{"compound": "LaY2Ag2Ge2", "space_group": "R-3m", "method": "ML-r²SCAN", "unscreened free-electron (Drude) plasma energy [eV]": 2.58}
{"compound": "La3Pd2Tl3 intermetallic", "space_group": "P-62m", "method": "ML-r²SCAN", "unscreened free-electron (Drude) plasma energy [eV]": 3.36}
{"compound": "AlTiSe3 (aluminum titanium selenide)", "space_group": "C2/m", "method": "ML-r2SCAN+rVV10", "unscreened free-electron (Drude) plasma energy [eV]": 0.99}
{"compound": "Sc3Mg4In4 intermetallic", "space_group": "Immm", "method": "ML-r²SCAN", "unscreened free-electron (Drude) plasma energy [eV]": 3.13}
{"compound": "BaTi3NiSb5 (barium titanium nickel antimonide)", "space_group": "C2/m", "method": "ML-r2SCAN+rVV10", "unscreened free-electron (Drude) plasma energy [eV]": 2.34}
{"compound": "Pt2InB2 (platinum indium boride)", "space_group": "Fddd", "method": "ML-r²SCAN", "unscreened free-electron (Drude) plasma energy [eV]": 4.24}
{"compound": "Zr3Au2Mn intermetallic", "space_group": "P4/mmm", "method": "ML-r²SCAN", "unscreened free-electron (Drude) plasma energy [eV]": 4.31}
{"compound": "Ti3TaRh2 intermetallic", "space_group": "P4/mmm", "method": "ML-r²SCAN", "unscreened free-electron (Drude) plasma energy [eV]": 4.21}
{"compound": "Ba2SrCa7 intermetallic", "space_group": "Ima2", "method": "ML-r²SCAN", "unscreened free-electron (Drude) plasma energy [eV]": 1.49}
{"compound": "NaNi3Te6 (sodium nickel telluride)", "space_group": "R3", "method": "ML-r²SCAN", "unscreened free-electron (Drude) plasma energy [eV]": 2.45}
{"compound": "Au3Sn intermetallic", "space_group": "Pm-3m", "method": "ML-r²SCAN", "unscreened free-electron (Drude) plasma energy [eV]": 7.37}
{"compound": "In4Pt3Zn intermetallic", "space_group": "I4/mmm", "method": "ML-r²SCAN", "unscreened free-electron (Drude) plasma energy [eV]": 6.19}
{"compound": "Al6AsRu5", "space_group": "Immm", "method": "ML-r²SCAN", "unscreened free-electron (Drude) plasma energy [eV]": 4.35}
{"compound": "Bi2LaO4S", "space_group": "P4/mmm", "method": "ML-r²SCAN", "unscreened free-electron (Drude) plasma energy [eV]": 1.92}
{"compound": "CaFe3P12 (calcium iron phosphide)", "space_group": "P4/mmm", "method": "ML-r²SCAN", "unscreened free-electron (Drude) plasma energy [eV]": 1.59}
{"compound": "Ba2Y2Zn11Se2 (barium yttrium zinc selenide)", "space_group": "Pm", "method": "ML-r²SCAN", "unscreened free-electron (Drude) plasma energy [eV]": 2.87}
{"compound": "Hf3YN4 (hafnium yttrium nitride)", "space_group": "Pm-3m", "method": "ML-r²SCAN", "unscreened free-electron (Drude) plasma energy [eV]": 7.89}
{"compound": "Sb2Te3", "space_group": "C2/m", "method": "ML-r2SCAN+rVV10", "unscreened free-electron (Drude) plasma energy [eV]": 2.81}
{"compound": "CaLa2Si2 (calcium lanthanum silicide)", "space_group": "P2/m", "method": "ML-r²SCAN", "unscreened free-electron (Drude) plasma energy [eV]": 1.59}
{"compound": "Sr6RhAu3", "space_group": "P21/c", "method": "ML-r²SCAN", "unscreened free-electron (Drude) plasma energy [eV]": 1.79}
{"compound": "SrRh3PtBe intermetallic", "space_group": "P6/mmm", "method": "ML-r²SCAN", "unscreened free-electron (Drude) plasma energy [eV]": 4.30}
{"compound": "AlAu2Mg8Pt15Sc12", "space_group": "P4mm", "method": "ML-r²SCAN", "unscreened free-electron (Drude) plasma energy [eV]": 4.32}
{"compound": "Zr7Ge2Pd3Pt14Rh8", "space_group": "P1", "method": "ML-r²SCAN", "unscreened free-electron (Drude) plasma energy [eV]": 2.69}
{"compound": "CaCu4Ga8 intermetallic", "space_group": "I4/mmm", "method": "ML-r²SCAN", "unscreened free-electron (Drude) plasma energy [eV]": 5.55}